Learned estimates of DFT results (not calculations):

crystal & space group & functional & Abbe's number \\
\hline
La$_6$UO$_{12}$ & R$\bar{3}$, No. 148 & ML-r2SCAN shifted to the HSE06 gap & 33.7 \\